Machine-learning estimates, not calculations

With estimated HSE06, we obtain for Ni on Hf's site next to interstitial H in monoclinic HfO2 [P21/c] (remark: shallow levels aren't counted) an energy of the -3/-4 transition above the valence band top of 5.43 eV.
With estimated HSE06, we obtain for a Ga atom occupying a Si site next to Se replacing a N atom in beta-Si3N4 [P63/m] a binding energy (Fermi level at the valence band's top) of 0.55 eV.